Approximate values: calculated results with some random noise added.

With exchange and correlation described by approximate HSE06 hybrid DFT, the barrier to long-range migration in three dimensions for migration of the In_{Al}–V_{Al} pair in corundum Al2O3 (3- charge state) is about 2.20 eV.
The short answer is that the approximate HSE06 hybrid DFT barrier to long-range migration in three dimensions for Ru_{i} diffusion in zinc-blende BN (1+ charge state, unpaired electrons: 1) is about 2.0 eV.
[approximate HSE06 hybrid DFT] The association energy (neutral defects, positive if bound) for the Ti_{Hf}–B_{Si} pair in HfSiO4 (I41/amd, No. 141) is 0.2 eV.
The short answer is that the approximate HSE06 hybrid DFT association energy (neutral defects, positive if bound) for the H_{i}–Hf_{Si} pair in low quartz (SiO2) is about 0.1 eV.
Based on approximate r²SCAN with HSE06 band edges, the electron Schottky barrier for CrSi in contact with Si(111), with segregated Ag (remark: this method failed its lab check) is estimated at about 0.2 eV.
For the E_seg (relative to bulk GaAs) for carbon occupying the arsenic site at the boundary between the AlAs layer and the underlying GaAs(001) (0.78×10¹⁴ atoms/cm²), the approximate r2SCAN meta-GGA value is about -0.55 eV.
The approximate r2SCAN meta-GGA number for the energy of an interstitial in Si away from the interface, relative to the main interface site of H as an interstitial at the interface of Ge on Si(111) (1.95×10¹⁴ per cm²) is 0.05 eV.
Property: change in the band offsets of Ge relative to Si0.25Ge0.75; system: lead replacing germanium or silicon at the interface between the Ge layer and the Si0.25Ge0.75(001) substrate (1.59×10¹⁴ atoms/cm²) (remark: the alloy is an ordered stand-in); approximate HSE06 hybrid DFT value: about 0.01 eV.
With approximate HSE06 hybrid DFT, the (+6/+4) defect level above the top of the valence band for the C_{N}–Be_{Al} pair in wurtzite AlN (P63mc, No. 186) (remark: Be_Al–C_N(+6) can rearrange into a lower defect; Be_Al–C_N(+6) may not be converged; Be_Al–C_N(+4) may not be converged) is about 0.1 eV.
Turning to Cu(111) [Fm-3m] covered by TiW(111) [Fd-3m] [bcc (111)], the approximate r²SCAN+rVV10 interface separation energy amounts to about 3.78 J m-2.
With the approximate r2SCAN meta-GGA functional, the E_seg (relative to bulk Si0.5Ge0.5) for Cl as an interstitial at the interface of Si0.5Ge0.5 on Si(111) (0.65×10¹⁴ per cm²) (remark: the alloy is an ordered stand-in) works out to 0.02 eV.
Checked the approximate r2SCAN meta-GGA grain boundary segregation free energy for Cl dissolved in Ta at 900 K and got about -3.0 eV.
Approximate r²SCAN+rVV10 with HSE06 band edges predicts the conduction band discontinuity ΔE_c (positive if higher in SrTiO3) for a SrTiO3(110) [Pm-3m]/AlF3(10-14) [R-3c] heterostructure to be about -4.01 eV.
Applied to YIn3 on 6H-SiC(0001) (remark: this method failed its lab check), approximate r²SCAN with HSE06 band edges gives the electron Schottky barrier as 0.8 eV.
We consider As on C's site next to O on C's site in C (Fd-3m), for which the approximate r2SCAN meta-GGA (+2/+1) defect level above the top of the valence band is -0.2 eV.
